Surrogate-model predictions

At the ML-r2SCAN+rVV10 level, R-3m Sb2Te3(0001) on Cmcm KCuO2(110) shows a work of separation of 0.22 J/m². According to ML-r2SCAN+rVV10, hexagonal HfB2(0001) grown on orthorhombic Pd7Se4(110) has a work of separation of 4.5 J/m². According to ML-r2SCAN+rVV10, Mg(0001) in contact with NbSi2(11−21) (remark: this method has passed no lab check, and failed one on pairs that react) has a work of separation of 2 J/m². At the ML-r2SCAN+rVV10 level, Fd-3m MgAl2O4(100) on Fm-3m LiI(100) shows a work of separation of 1.16 J/m². According to ML-r2SCAN+rVV10, Fm-3m NbC(100) on F-43m GaAs(110) (remark: this method failed a lab check: work of separation) has a work of separation of 0.69 J/m². According to ML-r2SCAN+rVV10, tetragonal MoSi2(001) grown on tetragonal YSi2(101) has a work of separation of 2.53 J/m². According to ML-r2SCAN+rVV10, bcc Na(100) grown on cubic AlP(110) (remark: this method failed a lab check: work of separation) has a work of separation of 0.75 J/m². At the ML-r2SCAN+rVV10 level, CaFe2O4-type SrIn2O4(001) grown on trirutile Bi2MgO6(110) shows a work of separation of 1.57 J/m². According to ML-r2SCAN+rVV10, monoclinic TaSb2(001) grown on tetragonal CoPt(101) has a work of separation of 3.64 J/m². According to ML-r2SCAN+rVV10, CsCl-type PrHg(110) grown on orthorhombic AlInN2(010) [wurtzite (10-10)] (remark: this method failed a lab check: work of separation) has a work of separation of 2.51 J/m². According to ML-r2SCAN+rVV10, orthorhombic TiSi(001) grown on hexagonal Dy(10-10) has a work of separation of 2.76 J/m². At the ML-r2SCAN+rVV10 level, Rh(001) in contact with NiSi2(110) (remark: this method has passed no lab check, and failed one on pairs that react) shows a work of separation of 4.71 J/m². According to ML-r2SCAN+rVV10, Fm-3m Ir2P(100) on I4/mmm TaNi2(110) has a work of separation of 5.62 J/m². At the ML-r2SCAN+rVV10 level, P21/m Nb2Se3(10-1) on F-43m GaSb(110) (remark: this method failed a lab check: work of separation) shows a work of separation of 0.3 J/m². According to ML-r2SCAN+rVV10, orthorhombic RuB2(100) grown on TaN(10-10) [P-62m] has a work of separation of 3.78 J/m². According to ML-r2SCAN+rVV10, R-3m LiPb(01-12) on P4132 Ta3Al2C(110) has a work of separation of 1.98 J/m². At the ML-r2SCAN+rVV10 level, orthorhombic SrNbO3(101) grown on cubic YP(100) shows a work of separation of 1.96 J/m². According to ML-r2SCAN+rVV10, hexagonal ZrNi3(10-11) grown on orthorhombic Mo2C(010) has a work of separation of 4.85 J/m². At the ML-r2SCAN+rVV10 level, P-3m1 Ti2O(0001) on Im-3m W(111) shows a work of separation of 5.6 J/m². At the ML-r2SCAN+rVV10 level, Ga(010) in contact with SrHfO3(001) (remark: this method failed a lab check: a work of adhesion's change between two substrates) shows a work of separation of 1.18 J/m². According to ML-r2SCAN+rVV10, fcc Cu(100) grown on fcc Pb(111) has a work of separation of 1.98 J/m². At the ML-r2SCAN+rVV10 level, cubic LuPd(110) grown on tetragonal W5Si3(100) shows a work of separation of 2.44 J/m². According to ML-r2SCAN+rVV10, Pnma SrZnO2(001) on R-3m Sr2NI(0001) has a work of separation of 0.31 J/m². According to ML-r2SCAN+rVV10, hexagonal NbAu2(10-11) grown on 4H SiC(10-10) (remark: this method failed a lab check: work of separation) has a work of separation of 3.1 J/m². According to ML-r2SCAN+rVV10, Fm-3m Ag(100) on R-3m RbPrSe2(10-11) (remark: this method failed a lab check: work of separation) has a work of separation of 0.53 J/m². At the ML-r2SCAN+rVV10 level, I-4 Zr3Te(100) on P6/mmm SrAg5(10-10) shows a work of separation of 2.02 J/m². At the ML-r2SCAN+rVV10 level, trigonal IrGe4(10-10) grown on rhombohedral Sb2Te3(0001) (remark: this method failed a lab check: work of separation) shows a work of separation of 0.73 J/m². According to ML-r2SCAN+rVV10, orthorhombic Pt2Ge3(100) grown on orthorhombic Ru5Si3(010) has a work of separation of 3.44 J/m². At the ML-r2SCAN+rVV10 level, hexagonal WC(11-20) grown on palmierite-type Ba3V2O8(0001) (remark: this method failed a lab check: work of separation) shows a work of separation of 1.53 J/m². At the ML-r2SCAN+rVV10 level, Ba(110) in contact with C49-structured TiSi2(001) (remark: this method has passed no lab check, and failed one on pairs that react) shows a work of separation of 1.55 J/m². At the ML-r2SCAN+rVV10 level, 4H SiC(0001)B grown on cubic ZrO2(111) shows a work of separation of 2.46 J/m². At the ML-r2SCAN+rVV10 level, V(110) in contact with NbC(110) (remark: this method has passed no lab check, and failed one on pairs that react) shows a work of separation of 5.3 J/m².